## Na2CoC2O6 [R-3]
ML-r2SCAN+U results
mean electron mass: 13.7 m_e